# Output of a DFT surrogate for known or invented materials

compound, method, remark, formation energy [eV/atom]
amorphous Mo50Bi23Ba20Ti7 oxide, ML-r2SCAN+rVV10, a learned potential made the glass, -2.42
amorphous Y23In14Te42Se21, ML-r2SCAN+rVV10, a learned potential made the glass, -0.88
non-crystalline Si8.6Ta8.6Hf7.3Ti7.3O68.1, ML-r2SCAN+rVV10, a learned potential made the glass, -3.20
"amorphous zirconium-germanium-silicon (76 at.% Zr, 14 at.% Ge and 10 at.% Si)", ML-r2SCAN+rVV10, a learned potential made the glass, -0.39
non-crystalline La20.6Zr8.8Hf7.4O63.2, ML-r2SCAN+rVV10, a learned potential made the glass, -3.74
non-crystalline Si21.7Al6.6Sr5.5B2.9O63.2, ML-r2SCAN+rVV10, a learned potential made the glass, -3.06
"non-crystalline germanium-tellurium-selenium (59 at.% Ge, 26 at.% Te and 15 at.% Se)", ML-r2SCAN+rVV10, a learned potential made the glass, 0.05
non-crystalline Ta22.6Sc8.4O69, ML-r2SCAN+rVV10, a learned potential made the glass, -3.22
"non-crystalline gallium-arsenic-tellurium-sulfur (22 at.% Ga, 15 at.% As, 33 at.% Te and 30 at.% S)", ML-r2SCAN+rVV10, a learned potential made the glass, -0.28
non-crystalline Si35.2Ca1.5O46.2N17.1, ML-r2SCAN+rVV10, a learned potential made the glass, -2.37
amorphous nickel-gold (67 at.% Ni and 33 at.% Au), ML-DFT-r2SCAN, a learned potential made the glass, 0.18
non-crystalline Hf15.3Ti9.1Ba6.6La5.5O63.6, ML-r2SCAN+rVV10, a learned potential made the glass, -3.60
non-crystalline Sr27.3B10.9La7.3O54.5, ML-r2SCAN+rVV10, a learned potential made the glass, -3.12
"non-crystalline tungsten-phosphorus-tellurium (6 at.% W, 14 at.% P and 80 at.% Te)", ML-r2SCAN+rVV10, a learned potential made the glass, 0.12
"non-crystalline zirconium-hydrogen (76 at.% Zr and 24 at.% H, 2.219 g/cc)", ML-r2SCAN+rVV10, a learned potential made the glass, -0.13
amorphous nickel-zirconium (84 at.% Ni and 16 at.% Zr), ML-DFT-r2SCAN, a learned potential made the glass, -0.16
non-crystalline P18Bi14.8O67.2, ML-r2SCAN+rVV10, a learned potential made the glass, -1.99
amorphous Nb39In28Si18Cu15 oxide, ML-r2SCAN+rVV10, a learned potential made the glass, -2.47
"non-crystalline arsenic-antimony-selenium (5 at.% As, 67 at.% Sb and 28 at.% Se)", ML-r2SCAN+rVV10, a learned potential made the glass, 0.00
non-crystalline Sn20.8Mg9.8Al7.2O62.2, ML-r2SCAN+rVV10, a learned potential made the glass, -2.26
amorphous Hf52In24N24, ML-DFT-r2SCAN, a learned potential made the glass, -0.72
non-crystalline Sr35.9Si7.8Mg2.3O53.9, ML-r2SCAN+rVV10, a learned potential made the glass, -3.11
non-crystalline Hf11.8Ta7.5Nb6.2Zr5.6O68.9, ML-r2SCAN+rVV10, a learned potential made the glass, -3.34
"non-crystalline germanium-arsenic-antimony (48 at.% Ge, 45 at.% As and 7 at.% Sb)", ML-r2SCAN+rVV10, a learned potential made the glass, 0.09